Estimates, from a fitted model

# ML-estimated bulk modulus [GPa]; ML-estimated formation enthalpy [eV/atom]; ML-estimated total thermal conductivity [W m⁻¹ K⁻¹]; ML-estimated highest phonon frequency [cm-1]; ML-estimated volume per atom V₀ [Å³]
Al2Lu2O7Sr, 188 -3.63 3.28 785 11.0
LaBSe3, 49.1 -1.28 1.27 736 24
Ca3Cr2(TiO4)3 (#230), 156 -3.18 3.75 792 11.3
Fe4Sb12Au, 94 -0.09 2.09 255 22
Al0.02Ge0.98, 70 -0.01 14.5 331 23
Sr2.99Mg0.01Fe1.96Al0.04Si3O12, 132 -2.98 4.95 975 12.2
Ir0.31Ru0.69, 322 -0.01 91 240 13.7
NaCo(SiO3)2, 120 -2.58 5.4 1061 10.4